Estimated by a model fitted to DFT

wurtzite AlN (P63mc), C on Al's site next to Fe on Al's site | ML-estimated HSE | binding energy (positive if they attract) (between neutral defects): 1.79 eV
zinc-blende InP (F-43m), Mg on In's site next to W on In's site | surrogate HSE | binding energy (positive if they attract) (Mg_In(-1) + W_In(+3) → Mg_In–W_In(+2)): 0.75 eV
diamond cubic Si (Fd-3m), As on Si's site next to interstitial vanadium (V, which isn't a vacancy) | ML-predicted HSE (remark: shallow levels aren't counted) | transition level above valence band (+2/+1): 0.54 eV
germanium-I, P_Ge–N_i | ML-estimated HSE (remark: shallow levels aren't counted) | transition level above valence band (+1/0): 0.05 eV
ZrO2 (P42/nmc), Au migration by the interstitial mechanism, tetragonal, charge +1 | ML-estimated HSE | migration barrier: 1.53 eV
cadmium telluride (F-43m), migration of the Si_Cd–V_Cd pair, zinc-blende, q=-2 | ML-predicted HSE | migration barrier: 1.96 eV
4H-silicon carbide, complex formed by Be on the Si site and vanadium on the C site | estimated HSE | binding energy (positive if they attract) (Fermi level at mid-gap): 2.52 eV
cubic gallium arsenide, B_Ga–Be_Ga | surrogate HSE | binding energy (positive if they attract) (between neutral defects): -0.07 eV
wurtzite gallium nitride, Hf_Ga–Sr_Ga | ML-HSE (remark: shallow levels aren't counted) | transition level above valence band (+1/0): 0.32 eV
Al2O3 (R-3c), Pd migration by the interstitial mechanism, corundum, charge +3 | ML-r²SCAN | migration barrier: 3.33 eV
c-indium oxide, Al_In–Cd_In | ML-predicted HSE | binding energy (positive if they attract) (between neutral defects): 0.32 eV
β-Si3N4 (P63/m), As on N's site next to Zn on Si's site | ML-estimated HSE (remark: shallow levels aren't counted) | transition level below conduction band (+3/+2): 5.27 eV
hafnium silicate (I4_1/amd), migration of the C_O–V_O pair, zircon-type, q=+2 | ML-estimated r²SCAN | migration barrier: 2.1 eV
m-hafnium oxide, Ag_Hf–N_i | ML-estimated HSE (remark: shallow levels aren't counted) | transition level below conduction band (+3/+2): 5.55 eV
MgO (Fm-3m), Co migration by the interstitial mechanism, rock-salt, charge +3 | estimated r²SCAN | migration barrier: 0.94 eV
α-quartz silica (P3_221), F_O–Nb_Si | ML-estimated HSE | binding energy (positive if they attract) (F_O(-1) + Nb_Si(0) → F_O–Nb_Si(-1)): 1.35 eV